Approximate values from a learned model for possibly hypothetical materials

When a (010)-oriented surface of orthorhombic Ta₅Sc₁₁Mg₆ (space group C222, orthorhombic) is calculated with ML-DFT-r2SCAN, the work function is 3.41 eV. When Si₀.₇₉Al₀.₂₁O₁.₀₁N₀.₅₉ glass is calculated with ML-DFT-r2SCAN (remark: a learned potential made the glass), the predicted gap with tail states is 3.75 eV.